# Estimates from a network trained on simulations (not calculations)

Ba7YTa14Mo2 (P4/mmm); ML-DFT (r2SCAN); transverse contraction ratio: 0.283
AuNb₂Se₄ (P4/mnc); ML-r2SCAN+rVV10; transverse contraction ratio: 0.327
Hf₅Ta₃ (P4/mmm); ML-DFT (r2SCAN); transverse contraction ratio: 0.341
Y₅Mg₄Ga (P4/mmm); ML-DFT (r2SCAN); transverse contraction ratio: 0.251
La2SnSe5 (Pbam); ML-r2SCAN+rVV10; transverse contraction ratio: 0.295
CaMgSi₂ (Pnma); ML-DFT (r2SCAN); transverse contraction ratio: 0.211
Co₃Ti (Pm3̄m); ML-DFT (r2SCAN); transverse contraction ratio: 0.342
Pd₃Cr₅ (P4/mmm); ML-DFT (r2SCAN); transverse contraction ratio: 0.280
C₄H₆N₂O₄ (P1̄); ML-r2SCAN+rVV10; transverse contraction ratio: 0.297
BeGa₂SnN₄ (I4̄2m); ML-DFT (r2SCAN); transverse contraction ratio: 0.252
CaIr₃Ga₂ (P6/mmm); ML-DFT (r2SCAN); transverse contraction ratio: 0.296
Sr₂Ru₄GaIn₃ (P4̄m2); ML-DFT (r2SCAN); transverse contraction ratio: 0.367
α-GaF₃; ML-DFT (r2SCAN); transverse contraction ratio: 0.100
Sr₅Pd₂Sb (I4/mcm); ML-DFT (r2SCAN); transverse contraction ratio: 0.293
Zn₂GaSbO₆ (P2₁/m); ML-r2SCAN+U; transverse contraction ratio: 0.301
Y2Ag3Ga2 (C2/m); ML-DFT (r2SCAN); transverse contraction ratio: 0.308
TeAu₃Al₂ (P6₃/mmc); ML-DFT (r2SCAN); transverse contraction ratio: 0.370
Sr₈Er₂MgSn₂As₂ (R3̄m); ML-DFT (r2SCAN); transverse contraction ratio: 0.259
Sr₃S₂ (R3̄c); ML-DFT (r2SCAN); transverse contraction ratio: 0.287
Ni₂IrPd₂Ru₃C₂ (P4/mmm); ML-DFT (r2SCAN); transverse contraction ratio: 0.301
Mg₃Ga₆Ni₂Ir₄Au (P3̄m1); ML-DFT (r2SCAN); transverse contraction ratio: 0.354
orthorhombic Pd₂Sn; ML-DFT (r2SCAN); transverse contraction ratio: 0.420
MgBe₆Al₆C₈ (P1); ML-DFT (r2SCAN); transverse contraction ratio: 0.165
BaIrZn2Sn (P4/mmm); ML-DFT (r2SCAN); transverse contraction ratio: 0.312
WPdSi (Pnma); ML-DFT (r2SCAN); transverse contraction ratio: 0.344
SrMnSeO₆ (P3̄1c); ML-DFT (r2SCAN); transverse contraction ratio: 0.290
stannite Cu₂CdGeTe₄; ML-r2SCAN+rVV10; transverse contraction ratio: 0.321
TiZr₃Cr₈ (R3m); ML-DFT (r2SCAN); transverse contraction ratio: 0.280
Pb(IO3)2 (Pbcn); ML-DFT (r2SCAN); transverse contraction ratio: 0.293
Hf₃Mg₂Ti₃Al₆In₂ (Pmmm); ML-DFT (r2SCAN); transverse contraction ratio: 0.216
LaCo2Al9 (I41/amd); ML-DFT (r2SCAN); transverse contraction ratio: 0.269
SrTe₂B₂ (I4/mmm); ML-DFT (r2SCAN); transverse contraction ratio: 0.255